Learned estimates of DFT results for real and hypothetical materials (not calculations).

[ML-HSE06] Ba6Ga2Ge7Se17 (001) (P-1), from the bulk band edges: valence band maximum below the vacuum level = 5.27 eV
[ML-HSE06] SmAl4Si9P17 (-111) (P1), from the bulk band edges (remark: 4f levels left out): valence band maximum below the vacuum level = 5.83 eV
[ML-r2SCAN] Nd2Hf3As2N4 (100) (I4/m), from the bulk band edges (remark: 4f levels left out): valence band maximum below the vacuum level = 3.58 eV
[ML-r2SCAN+rVV10] Ba(H2PO2)2 (100) (C2/c), from the bulk band edges: valence band maximum below the vacuum level = 6.18 eV
[ML-HSE06] C2H6O6P2Th (213) (I41/amd), from the bulk band edges: valence band maximum below the vacuum level = 8.01 eV
[ML-HSE06] C9H18N2O2 (100) (P-1), from the bulk band edges: valence band maximum below the vacuum level = 6.05 eV
[ML-HSE06] BiSc2NbO8 (010) (Cmmm), from the bulk band edges: valence band maximum below the vacuum level = 8.35 eV
[ML-r2SCAN] Cu3GaAl8O15 (P1), (11-1) surface, from the bulk band edges: valence band maximum below the vacuum level = 4.98 eV
[ML-r2SCAN+U] CuPt2GaO6 (C2/m), (20-1) surface, from the bulk band edges: valence band maximum below the vacuum level = 6.17 eV
[ML-r2SCAN] NiCu2O3 (Cmmm), (110) surface, from the bulk band edges: valence band maximum below the vacuum level = 5.02 eV
[ML-HSE06] Ra3TiO5 (001) (I4/mcm), from the bulk band edges: valence band maximum below the vacuum level = 2.78 eV
[ML-HSE06] ZnRh2O4 (110) (Fd-3m), from the bulk band edges: valence band maximum below the vacuum level = 6.14 eV
[ML-HSE06] Cu2MgSiSe2S2 (100) (C2), from the bulk band edges: valence band maximum below the vacuum level = 5.47 eV
[ML-r2SCAN+rVV10] HIO3 (101) (P212121), from the bulk band edges: valence band maximum below the vacuum level = 7.48 eV
[ML-r2SCAN+rVV10] K8Ta2Pd9Se13S8 (0001) (R-3m), from the bulk band edges: valence band maximum below the vacuum level = 4.58 eV
[ML-HSE06] Ti2Pt2InBi (I-42d), (001) surface, from the bulk band edges: valence band maximum below the vacuum level = 4.58 eV
[ML-r2SCAN] Lu2OCl4 (210) (Pnna), from the bulk band edges: valence band maximum below the vacuum level = 8.04 eV
[ML-HSE06] Al2SiO5 (112) (Cmcm), from the bulk band edges: valence band maximum below the vacuum level = 8.60 eV
[ML-HSE06] Mg2P2O7 (C2/c), (011) surface, from the bulk band edges: valence band maximum below the vacuum level = 9.53 eV
[ML-HSE06] CsK2NpO5 (130) (Immm), from the bulk band edges: valence band maximum below the vacuum level = 4.85 eV
[ML-HSE06] Sn(TeO3)2 (P21/c), (10-2) surface, from the bulk band edges: valence band maximum below the vacuum level = 7.89 eV
[ML-r2SCAN] AgPtTlO4 (Imma), (101) surface, from the bulk band edges: valence band maximum below the vacuum level = 5.23 eV
[ML-r2SCAN] Ge3Ta2O8 (110) (C2/c), from the bulk band edges: valence band maximum below the vacuum level = 6.13 eV
[ML-r2SCAN] K2GeF6 (P-3m1), (0001) surface, from the bulk band edges: valence band maximum below the vacuum level = 8.48 eV